These calculated values have been blurred a little, so none is exact.

For the E(solute at interface) − E(solute in bulk Si<sub>0.75</sub>Ge<sub>0.25</sub>) of Bi in place of Ge or Si at the interface of Si0.75Ge0.25 on Si(001) (0.84×10¹⁴ per cm²) (remark: the alloy is an ordered stand-in), approximate r²SCAN yields 0.08 eV.
Next is the Va<sub>O</sub>–F<sub>O</sub> center in ordered Hf<sub>0.5</sub>Zr<sub>0.5</sub>O<sub>2</sub> (No. 7, modeled as an ordered alloy), where approximate HSE06 puts the (+1/+2) level relative to the valence band maximum at about 4.12 eV.
The approximate r²SCAN E(solute at interface) − E(solute in bulk GaSb) for Cd in place of Ga at the interface of InAs on GaSb(001) (1.33×10¹⁴ per cm²) is about -0.05 eV.
Within the approximate HSE06 approximation, the migration energy along [0 0 1] for migration of the Al interstitial in zircon-type ZrSiO<sub>4</sub> (No. 141, triply positive) takes the value 0.8 eV.
We report the approximate HSE06 E<sub>bind</sub> for Si<sub>Sc</sub>[+1] + Zr<sub>Sc</sub>[+1] -> (Si<sub>Sc</sub>-Zr<sub>Sc</sub>)[+2] (positive if bound) for the Zr<sub>Sc</sub>–Si<sub>Sc</sub> center in C-type scandium sesquioxide as -0.40 eV.
Evaluating the E<sub>bind</sub> for Sr<sub>Hf</sub>[-2] + Sr<sub>Hf</sub>[-2] -> (Sr<sub>Hf</sub>-Sr<sub>Hf</sub>)[-4] (positive if bound) for Sr on Hf's site next to Sr on Hf's site in HfO2 (Pca21) with approximate r²SCAN gives 0.2 eV.
At the approximate HSE06 level, the E<sub>bind</sub> for neutral defects (positive if bound) for the Va<sub>Si</sub>–S<sub>O</sub> center in low quartz (silicon(IV) oxide) is about 7.0 eV.
Note on Ru<sub>3</sub>Lu on top of ZrO<sub>2</sub> (remark: a learned potential made the glass; doubtful): hole Schottky barrier with approximate r2SCAN with HSE06 band edges is about 3.9 eV.
This section concerns migration of the Ga interstitial in wurtzite beryllium monoxide (No. 186, singly positive), whose migration barrier within the (0 0 1) plane in approximate r²SCAN is about 1.49 eV.
Using approximate HSE06, we find that the E<sub>bind</sub> for neutral defects (positive if bound) for the O<sub>i</sub>–Hf<sub>In</sub> center in indium gallium zinc oxide (No. 10, modeled as an ordered alloy) is about 0.77 eV.
This section concerns the Hg<sub>0.3125</sub>Cd<sub>0.6875</sub>Se<sub>0.375</sub>Te<sub>0.625</sub>/Cd<sub>x</sub>Mg<sub>1−x</sub>Te (x = 0.3125) interface, pseudomorphic on CdTe(110), whose conduction band offset E<sub>c</sub>(second layer) − E<sub>c</sub>(first layer) in approximate HSE06 + spin-orbit coupling is about 1.42 eV.
